Values estimated by a neural network (not calculations)

Within ML-r2SCAN+rVV10, P63/mmc ZrNi3(10-10) on I4/mmm Hf3Te2(001) is found to have a shortest interatomic distance across the interface of 2.42 angstrom.